| formula | symmetry | system | theory | remark | result |
|---|---|---|---|---|---|
| monoclinic Zr4H5LiO6 | No. 4 | - | ML-r2SCAN and r2SCAN+rVV10 | - | static dielectric constant 18.1 |
| rhombohedral SnCdFe2O6 | No. 146 | evaluated at temperature T = 300 K | ML-r2SCAN+U | - | isotope-pure lattice thermal conductivity (LTC) 7.3 W/mK |
| Rh | - | dilute Ru impurity | ML-r2SCAN | - | solution enthalpy referenced to the pure solute element 0.11 eV |
| trigonal CeLi2P2 | No. 164 | - | ML-r2SCAN | - | static dielectric constant 22.6 |
| Zn0.3125Cd0.6875S/In0.5Al0.125Ga0.375P on GaAs(001) | - | - | ML-HSE06 + SOC | this method failed a lab check | valence-band offset (first layer minus the second layer) -0.89 eV |
| BaSnSb2O8 | Cmmm | - | ML-r2SCAN | - | ion-clamped dielectric constant (r²SCAN) 3.81 |
| amorphous Ge–Si–Te–Se (34 at.% Ge, 11 at.% Si, 30 at.% Te and 25 at.% Se) | - | - | ML-r2SCAN | a learned potential made the glass | static dielectric constant 17.7 |
| hexagonal Sn2Ge2Sb5 | No. 191 | - | ML-r2SCAN+rVV10 | - | shear modulus 21.6 GPa |
| TiNi on a CdS(0001) substrate | - | - | ML-r2SCAN with HSE06 band edges | this method failed a lab check | E_c − E_F at the interface -0.25 eV |
| amorphous hafnium silicon titanium oxide (Si/(Hf+Si+Ti) = 0.35, Ti/(Hf+Si+Ti) = 0.3) | - | - | ML-r2SCAN+rVV10 | a learned potential made the glass | volumetric mass density 5.16 g/cm^3 |
| monoclinic RhNb2Si2 | No. 12 | - | ML-r2SCAN | - | estimated E_gap 0.00 eV |
| amorphous W60N40 at 1.831 g/cm³ | - | - | ML-r2SCAN+rVV10 | a learned potential made the glass | Young's modulus E 197 GPa |
| orthorhombic Os2USiC(112) slab | No. 63 | - | ML-RPBE | - | DFT-RPBE adsorption energy E_ads of Cl -1.65 eV |
| monoclinic RhAlLi2O4 | No. 10 | - | ML-HSE06 | - | estimated E_gap 3.61 eV |
| tetragonal Li2SeI4(101) slab | No. 87 | - | ML-r2SCAN+rVV10 | - | specific surface energy 0.19 J/m² |
| Ca3WO6(10-1)/GaAs(110) stack | - | - | ML-r2SCAN+rVV10 with HSE06 band edges | - | valence-band offset (film minus the substrate) -3.45 eV |
| tetragonal MgPd9V2 | No. 123 | - | ML-r2SCAN | - | estimated E_gap 0.00 eV |
| NiSi3 on an amorphous HfO2 substrate | - | - | ML-r2SCAN | a learned potential made the glass | unrelaxed W_sep 1.93 J/m² |
| CuAg5Ga4 | C2/m | - | ML-r2SCAN | - | ħω_p (r²SCAN) 6.36 eV |
| rhombohedral AlCu2Ba | No. 166 | - | ML-r2SCAN | - | estimated E_gap 0.00 eV |
| hexagonal InZn2Mg(20-21) slab | No. 194 | - | ML-r2SCAN | - | specific surface energy 0.69 J/m² |
| CaMg2Bi2(0001)/cubic CdS(110) stack | - | - | ML-r2SCAN+rVV10 with HSE06 band edges | - | valence-band offset (film minus the substrate) 2.15 eV |
| tetragonal ZrO2(001)/InN(10-10) stack | - | - | ML-r2SCAN+rVV10 with HSE06 band edges | - | valence-band offset (film minus the substrate) -2.38 eV |
| orthorhombic Cu4Zn8Mg21Ba3O36 | No. 37 | - | ML-r2SCAN | - | shear modulus 72 GPa |
| amorphous Ti-Lu-Si-O-N (cation ratio Ti:Lu:Si = 69:19:12, N/(N+O) = 0.29) | - | - | ML-r2SCAN+rVV10 | a learned potential made the glass | formation energy -2.83 eV atom⁻¹ |
| amorphous Ge95Sr5 oxide | - | - | ML-r2SCAN | a learned potential made the glass | formation energy -2.15 eV atom⁻¹ |
| amorphous AlTaOx (Al:Ta = 71:29) | - | - | ML-r2SCAN+rVV10 | a learned potential made the glass | volumetric mass density 5.10 g/cm^3 |
| tetragonal Ni3H | No. 119 | - | ML-r2SCAN | - | formation enthalpy 0.05 eV atom⁻¹ |
| amorphous GaNbScOx (Ga:Nb:Sc = 64:28:8) | - | - | ML-r2SCAN+rVV10 | a learned potential made the glass | formation energy -2.42 eV atom⁻¹ |
| orthorhombic Ga3Ni2Ca3 | No. 63 | - | ML-r2SCAN | - | shear modulus 25.0 GPa |
| monolayer PtTe2/AuAl2(111) | - | - | ML-r2SCAN+rVV10 | - | unrelaxed work of adhesion 0.92 J/m² |
| YMg(100)/InF3(10-14) interface | - | - | ML-r2SCAN+rVV10 | this method failed a lab check | interfacial work of separation 4.59 J/m² |